Rough figures, taken from calculations and perturbed at random.

Approximate HSE06+SOC | C in a void of the film (site 2, with 3 Hf and 4 Si as neighbours) at a contact of amorphous Hf0.50Si0.50 on Si, sample 3 (remark: the film changed) | change in electron barrier height (ΔΦ$_B$,n) | 0.3 eV
The change in electron barrier height (ΔΦ$_B$,n) that approximate r²SCAN (Ansatz, on VASP's structure, spin orbit: False) assigns to substitutional In on Si site 4 (1 Ti and 4 Si neighbors) in layer 2 of the a-Ti$_{0.50}$Si$_{0.50}$/Si interface (sample 15) is 0.1 eV.
For reference, the approximate r²SCAN (VASP, relaxed) change in electron barrier height (ΔΦ$_B$,n) for interstitial B in the amorphous film of an a-Ti$_{0.50}$(Si,Ge)0.50/Si$_{0.5}$Ge$_{0.5}$ contact (site 2, 3 Ti, 2 Ge and 4 Si neighbors, sample 16) is about 0.03 eV.
The approximate HSE06+SOC prediction for the change in electron barrier height (ΔΦ$_B$,n) of the C-on-Si defect in atomic layer 3 (site 2, next to 4 Si atoms) of the Si/amorphous Ti$_{0.50}$Si$_{0.50}$ junction, sample 26 is 0.31 eV.
Turning to the Al_Si point defect with 6 Ti, 2 Ge and 2 Si neighbours in amorphous Ti$_{0.62}$(Si,Ge)0.38 at its contact with the Si$_{0.5}$Ge$_{0.5}$ substrate (site 4 of sample 4), the approximate r²SCAN (VASP, relaxed, k points: 4) change in electron barrier height (ΔΦ$_B$,n) amounts to about -0.08 eV.
For reference, the approximate r²SCAN (VASP, relaxed) change in electron barrier height (ΔΦ$_B$,n) for the B-on-Si defect in atomic layer 2 (site 2, next to 4 Si atoms) of the Si/amorphous Ni$_{0.50}$Si$_{0.50}$ junction, sample 3 is 0.40 eV.
Note that the approximate HSE06+SOC change in electron barrier height (ΔΦ$_B$,n) for the tin atom replacing silicon at film site 10, with 4 titanium and 3 silicon neighbours, in wide sample 10 of an amorphous Ti$_{0.50}$Si$_{0.50}$ contact to silicon is about -0.04 eV.
For reference, the approximate HSE06 (VASP, unrelaxed) change in electron barrier height (ΔΦ$_B$,n) for Al for Si in plane 1 (site 5, with 1 Ti and 4 Si as neighbours) at a contact of amorphous Ti0.50Si0.50 on Si, wide sample 6 is 0.11 eV.
Based on approximate HSE06+SOC, the change in electron barrier height (ΔΦ$_B$,n) for the Ga_Si defect with 3 Ge and 1 Si in its coordination shell at site 1 in plane 1 of the Si$_{0.5}$Ge$_{0.5}$/a-Ti$_{0.50}$(Si,Ge)0.50 junction (wide sample 10) is estimated at 0.1 eV.
In approximate r²SCAN (VASP, relaxed), the change in electron barrier height (ΔΦ$_B$,n) associated with the Se-on-Si defect in atomic layer 1 (site 1, next to 4 Si atoms) of the Si/amorphous Ti$_{0.33}$Si$_{0.67}$ junction, sample 2 is about -0.31 eV.
